cubic DyCaMgAl in #216; ML-DFT-r2SCAN; Debye temperature (Θ_D): 310 K
YNi2(110) (Fd-3m) on top of Ba5Nb4O15(0001) (P-3m1); ML-r2SCAN+rVV10; shortest interatomic distance across the interface: 2.00 angstrom
rhombohedral Rb2K2ZnBi2 in #166; ML-r2SCAN+rVV10; energy separation between the two lowest conduction bands: 1.80 eV
tetragonal Sm2ReO5 in #85, at 300 kelvin; ML-DFT-r2SCAN; phonon frequency at which cumulative κ_lat reaches 90% of the total: 142 cm-1
(100) tetragonal BaGaInS4 surface in #125; ML-r2SCAN+rVV10; predicted E_g(surface): 2.46 eV
rhombohedral Li7NbO6 in #146, point defect O_{i}, at the chemical potential limit most favorable to the defect; ML-r2SCAN with HSE06 band edges (remark: further charges may be stable); ΔE_f(q = +1) with the Fermi energy at the VBM: 1.03 eV
(121) tetragonal Al2TeSe4 surface in #87; ML-r2SCAN+rVV10; predicted E_g(surface): 1.73 eV
SrSc2As2Rh15W in Pm; ML-DFT-r2SCAN; imaginary dielectric function ε_2 (interband only) at 1.5 eV: 38.5
monoclinic Ru2I3Br3 in #6; ML-r2SCAN+rVV10; formation enthalpy with spin-orbit coupling: -0.28 eV/atom
orthorhombic SrCdS2 in #62; ML-r2SCAN+rVV10; Debye temperature (Θ_D): 264 K
monoclinic MnGa in #12; ML-DFT-r2SCAN; smallest principal plasma frequency: 2.40 eV
(114) triclinic La4PdO7 surface in #2, from the bulk band edges; ML-DFT-r2SCAN; conduction band minimum below the vacuum level: 3.41 eV
cubic Os2TaAl in #225; ML-DFT-r2SCAN; electronic density of states at the Fermi level N(E_F): 0.0179 per eV per atom
SrCaSe2 in R-3m; ML-r2SCAN+rVV10; m_e* (DOS): 1.12 m₀
BaZn19NiPd10Au3 in R3m; ML-DFT-r2SCAN; v_m: 1.84 km s⁻¹
monoclinic BGaTeS in #9; ML-r2SCAN+rVV10 and r2SCAN; Fröhlich coupling constant α for holes: 0.283